Estimates for ideal, clean interfaces

ML-estimated r2SCAN+rVV10 gives tetragonal HfH2 (101)/tetragonal TiAl3 (112) a work of separation of 2.55 J/m².
ML-estimated r2SCAN+rVV10 predicts that hexagonal V2AlC (0001)/hexagonal CdSe (11-20) (remark: this method failed a lab check: work of separation) has a work of separation of 2.45 J/m².